Surrogate-model predictions

an Au(111) [Fm-3m]/InP(111)A [F-43m] stack was studied in estimated r2SCAN+rVV10 (remark: this method failed a lab check: work of separation), where its work per unit area to separate the interface into two free surfaces equals 1.6 J/m^2. YAlO<sub>3</sub>(010) covered by Au(001) was studied in estimated r2SCAN+rVV10 (remark: this method failed a lab check: a work of adhesion's change between two substrates), where its reversible work per unit area to separate the interface into two free surfaces equals 1.6 J/m^2. Fm-3m Cs2SnCl6(110) on I-42m Cu2ZnGeS4(110) was studied in estimated r2SCAN+rVV10, where its work per unit area to separate the interface into two free surfaces equals 0.2 J/m^2. a ZrN(100) [Fm-3m]/Hf(10-11) [P6<sub>3</sub>/mmc] stack was studied in estimated r2SCAN+rVV10, where its work per unit area to separate the interface into two free surfaces equals 3.2 J/m^2. a MgB<sub>7</sub>(011) [Imma]/ZnPtF<sub>6</sub>(01-12) [R-3] stack was studied in estimated r2SCAN+rVV10, where its work per unit area to separate the interface into two free surfaces equals 2 J/m^2. a CoAl(111) [Pm-3m]/YSi<sub>2</sub>(10-10) [P6/mmm] stack was studied in estimated r2SCAN+rVV10, where its work per unit area to separate the interface into two free surfaces equals 4.6 J/m^2. Within estimated r2SCAN+rVV10, a Ni(100) [Fm-3m]/ZnGa<sub>2</sub>Se<sub>4</sub>(001) [I-4] stack (remark: this method failed a lab check: work of separation) is found to have a work per unit area to separate the interface into two free surfaces of 2.3 J/m^2. Within estimated r2SCAN+rVV10, a Cs<sub>2</sub>TeCl<sub>6</sub>(110) [Fm-3m]/LaSb<sub>5</sub>O<sub>12</sub>(10-14) [R-3m] stack is found to have a work per unit area to separate the interface into two free surfaces of 0.3 J/m^2. Within estimated r2SCAN+rVV10, a LaRh<sub>2</sub>(110) [Fd-3m]/Nb<sub>3</sub>S<sub>4</sub>(10-10) [P6<sub>3</sub>/m] stack is found to have a work per unit area to separate the interface into two free surfaces of 2.3 J/m^2. Within estimated r2SCAN+rVV10, a ZrSe<sub>2</sub>(0001) [P-3m1]/Al<sub>4</sub>C<sub>3</sub>(0001) [R-3m] stack is found to have a work per unit area to separate the interface into two free surfaces of 0.4 J/m^2. Within estimated r2SCAN+rVV10, I4/mmm SnF4(001) on R-3m RbPrSe2(10-14) is found to have a work per unit area to separate the interface into two free surfaces of 0.5 J/m^2. Within estimated r2SCAN+rVV10, a ScPt<sub>3</sub>(100) [Pm-3m]/Lu(0001) [P6<sub>3</sub>/mmc] stack is found to have a work per unit area to separate the interface into two free surfaces of 5.1 J/m^2. Within estimated r2SCAN+rVV10, Cmcm SrSn(001) on Pnma BiCuS2(001) (remark: this method failed a lab check: work of separation) is found to have a work per unit area to separate the interface into two free surfaces of 1.1 J/m^2. an Ir<sub>2</sub>P(110) [Fm-3m]/CdZnTe<sub>2</sub>(100) [P-4m2] [zincblende (110)] stack was studied in estimated r2SCAN+rVV10 (remark: this method failed a lab check: work of separation), where its work per unit area to separate the interface into two free surfaces equals 1.5 J/m^2. P-3m1 TiTe2(0001) on Cmcm SnSe(111) was studied in estimated r2SCAN+rVV10 (remark: this method failed a lab check: work of separation), where its work per unit area to separate the interface into two free surfaces equals 0.3 J/m^2. a CuBr(110) [F-43m]/CaF<sub>2</sub>(110) [Fm-3m] stack was studied in estimated r2SCAN+rVV10, where its work per unit area to separate the interface into two free surfaces equals 0.3 J/m^2.